Estimated by a model fitted to DFT

Crystal & Space group & System & Functional & Remark & Result \\
\hline
baddeleyite-type HfO2 & - & Ti substituting for Hf adjacent to W substituting for Hf & ML-estimated HSE06 & - & energy lowering upon pairing, Ti_Hf(-1) + W_Hf(0) → Ti_Hf–W_Hf(-1) 0.04 eV \\
ZrO2 & P42/nmc & Ti(i)(0), tetragonal & ML-HSE06 & - & kinetic barrier to long-range diffusion 1.8 eV \\
SiGe, ordered as zinc blende (the real alloy is random) & - & F_Si substitution next to tin on the germanium site & ML-estimated HSE06 & shallow levels aren't counted & transition level above valence band (+1/0) 0.68 eV \\
wurtzite GaN & P63mc & complex of fluorine replacing a nitrogen atom and interstitial beryllium & ML-predicted HSE06 & - & pair binding energy (F_N(+2) + Be_i(+2) → F_N–Be_i(+4)) -1.8 eV \\
TiO2 & I41/amd & W(i) with charge +2, anatase & ML-estimated r2SCAN & - & hopping barrier for long-range diffusion 1.72 eV \\
Si3N4 & P63/m & B_i(+3), β-phase & estimated r2SCAN & - & hopping barrier for long-range diffusion 0.65 eV \\
bixbyite In2O3 & Ia-3 & vacancy of In next to interstitial Li & ML-estimated HSE06 & - & reaction energy gain for v_In(0) + Li_i(+1) → v_In–Li_i(+1) 0.95 eV \\
B4 ZnO & - & S on the O site beside K at a Zn site & surrogate HSE06 & shallow levels aren't counted & transition level below conduction band (+1/-1) 1.57 eV \\
α-quartz SiO2 & P3221 & nearest-neighbour configuration of S occupying one O site and the Cd-on-Si substitution & ML-predicted HSE06 & shallow levels aren't counted & transition level for 0/-1 relative to the VBM 3.38 eV \\
wurtzite AlN & P63mc & nearest-neighbor pair of Zn in place of one Al atom and La replacing an Al atom & estimated HSE06 & - & energy lowering upon pairing, La_Al(+1) + Zn_Al(0) → La_Al–Zn_Al(+1) 0.49 eV \\
α-Al2O3 & - & Y_Al-Fe_i complex & ML-estimated HSE06 & shallow levels aren't counted & location of ε(+3/+2) above the valence band edge 1.53 eV \\
zinc-blende InP & - & 1NN complex of the K interstitial with one Sc atom in place of a host In atom & ML-HSE06 & - & Fermi-level-dependent binding energy at the valence band's top 0.08 eV \\